- Ni4 Sr3 Ti1 [P4/mmm, tetragonal]: ML-r²SCAN cohesive energy 3.61 eV per atom
- Ir1 Ru3 Si4 [P-6m2, hexagonal]: ML-r²SCAN cohesive energy 6.14 eV per atom
- Al2 B1 Co2 [P4/m, tetragonal]: ML-r²SCAN cohesive energy 4.85 eV per atom
- Al1 F8 Ge1 Se1 Tl3 [Pnma, orthorhombic]: ML-r²SCAN cohesive energy 4.13 eV per atom